* Al(SrO)$_2$(PO$_4$)$_2$ [P2$_1$, no. 4]: ML-r2SCAN+U average electron effective mass 14.7 m_0
* NiCoCr$_4$S$_8$ [F$\bar{4}$3m, no. 216], carriers: electrons: ML-HSE06 with spin-orbit coupling where it matters, over all directions average electron effective mass 2.04 m_0
* Ba$_{11}$As$_{10}$ [Immm, no. 71]: ML-r2SCAN+rVV10 average electron effective mass 1.02 m_0
* LiTcSb$_3$AsO$_{10}$ [P$\bar{1}$, no. 2]: ML-r2SCAN+rVV10 average electron effective mass 2.9 m_0
* Cs2ThIBr5 [I4mm]: ML-r2SCAN+rVV10 average electron effective mass 7.6 m_0
* NaInSb$_4$ [F222, no. 22]: ML-r2SCAN+rVV10 average electron effective mass 0.209 m_0
* Mg$_2$CrSnO$_6$ [I4/mmm, no. 139]: ML-r2SCAN+U average electron effective mass 3.1 m_0
* CaMgBe$_2$O$_4$ [I$\bar{4}$2m, no. 121]: ML-r2SCAN average electron effective mass 0.49 m_0
* Rb3Sc3ZrSe8 [P42/mmc]: ML-r2SCAN+rVV10 average electron effective mass 0.66 m_0
* Cs$_3$P$_2$F$_9$ [P$\bar{3}$m1, no. 164]: ML-r2SCAN average electron effective mass 1.92 m_0
* NaRbReCl$_6$ [C2/m, no. 12]: ML-r2SCAN+rVV10 average electron effective mass 8.2 m_0
* Cs$_4$Rb$_3$Na$_2$H$_9$ [R$\bar{3}$m, no. 166]: ML-r2SCAN+rVV10 average electron effective mass 0.55 m_0
* TlGaTe3 [Cc]: ML-r2SCAN average electron effective mass 0.38 m_0
* BaRh$_2$(As$_2$O$_7$)$_2$ [P$\bar{1}$, no. 2]: ML-r2SCAN average electron effective mass 1.44 m_0
* CsK$_2$Br$_3$·2H$_2$O [C2/c, no. 15]: ML-r2SCAN average electron effective mass 0.38 m_0
* Er$_4$(Te$_4$O$_{10}$)(SeO$_4$)$_4$ [C2/c, no. 15]: ML-r2SCAN average electron effective mass 2.10 m_0
* Ag$_2$FeNiF$_6$ [P2$_1$/c, no. 14]: ML-r2SCAN+U average electron effective mass 0.48 m_0
* Na$_2$AgGa$_3$F$_{12}$ [R$\bar{3}$m, no. 166]: ML-r2SCAN average electron effective mass 0.56 m_0
* CaVHSiO$_4$ [C2/c, no. 15]: ML-r2SCAN+U average electron effective mass 7.6 m_0
* Sr$_2$SbPaO$_6$ [R$\bar{3}$, no. 148]: ML-r2SCAN average electron effective mass 8.7 m_0
* K$_2$S$_2$O$_3$·Na$_2$O [C2/m, no. 12]: ML-r2SCAN average electron effective mass 1.37 m_0
* K3Y(PO4)2 [P-3m1]: ML-r2SCAN average electron effective mass 0.61 m_0
* Ta3Co3GaSiAs [Cmc21]: ML-r2SCAN average electron effective mass 1.31 m_0
* Y$_2$Te$_3$ [Fddd, no. 70]: ML-r2SCAN+rVV10 average electron effective mass 0.37 m_0
* ordered AlSb$_{0.5}$As$_{0.5}$ [Pmn2$_1$, no. 31]: ML-r2SCAN+rVV10 average electron effective mass 0.29 m_0
* Ca$_2$CdBr$_6$ [P$\bar{3}$, no. 147]: ML-r2SCAN+rVV10 average electron effective mass 0.51 m_0
* Na2Sr3CeS6 [C2/m]: ML-r2SCAN+rVV10 average electron effective mass 44 m_0
* RbRh$_2$Co$_2$F$_{11}$ [Imm2, no. 44]: ML-r2SCAN+U average electron effective mass 4.3 m_0
* Nb$_4$AsNO$_{14}$F$_2$ [Cc, no. 9]: ML-r2SCAN average electron effective mass 2.25 m_0
* Si$_{26}$H$_{30}$O$_{10}$ [P$\bar{1}$, no. 2]: ML-r2SCAN+rVV10 average electron effective mass 2.30 m_0
* Ag4Zr3S8 [R-3m]: ML-r2SCAN+rVV10 average electron effective mass 0.84 m_0
* Sn$_6$AuF$_8$ [R$\bar{3}$, no. 148]: ML-r2SCAN+U average electron effective mass 1.66 m_0